Machine-learning estimates, not calculations

With ML-estimated r2SCAN, we obtain for Mn migration by the interstitial mechanism in CdTe (space group F-43m) (zinc-blende, charge +1) a kinetic barrier to long-range diffusion of 0.51 eV.
Calculations on the 0 state of the interstitial Si atom in AlAs (zinc-blende) with ML-predicted HSE06 yield a rate-limiting migration barrier of 0.89 eV.
Calculations on the Fe_Zr-V_Zr pair in charge state -3 in monoclinic ZrO2 with surrogate r2SCAN yield a migration energy of 2.79 eV.
Calculations on Mo on interstitial sites in charge state +1 in InGaAs2 (ordered zinc-blende) with ML-r2SCAN yield a migration enthalpy of 0.64 eV.
Calculations on interstitially diffusing W in charge state +6 in GeO2 (α-quartz) with surrogate r2SCAN yield a migration enthalpy of 1.8 eV.
Calculations on interstitial Ti in the +4 charge state in zinc-blende BAs with ML-r2SCAN yield a migration energy of 2.78 eV.
Calculations on mobile interstitial Mo, q = +3 in ZnTe (zinc-blende) with estimated r2SCAN yield a long-range migration barrier of 1.39 eV.
With surrogate r2SCAN, we obtain for interstitial C in the 0 charge state in AlN (space group P63mc) (wurtzite) a migration energy of 2.07 eV.
Calculations on Re_int^0 in Si (space group Fd-3m) (diamond-cubic) with estimated HSE06 yield a kinetic barrier to long-range diffusion of 1.57 eV.
Calculations on the interstitial K atom with charge +1 in InP (zinc-blende) with ML-r2SCAN yield a kinetic barrier to long-range diffusion of 1.11 eV.
Calculations on interstitially diffusing Al, q = +1 in ZnO (wurtzite) with ML-predicted r2SCAN yield a kinetic barrier to long-range diffusion of 1.14 eV.
With surrogate r2SCAN, we obtain for the Mo_Si–V_Si complex in orthorhombic NiSi a migration enthalpy of 1.76 eV.
Calculations on B migration by the vacancy mechanism in Mo (space group Im-3m) (bcc, on Mo's site, paired with a vacancy of Mo) with ML-r2SCAN yield an activation energy for migration of 1.41 eV.
With ML-estimated r2SCAN, we obtain for Co substituting N and migrating via a N vacancy in TiN (space group Fm-3m) (rock-salt) a diffusion barrier of 3.68 eV.
Calculations on As hopping via vacancies in Co (space group P63/mmc) (hcp, on Co's site, paired with a vacancy of Co) with estimated r2SCAN yield a migration barrier of 0.79 eV.
With ML-HSE06, we obtain for Co interstitial in the +2 charge state in rock-salt MgO a long-range migration barrier of 0.53 eV.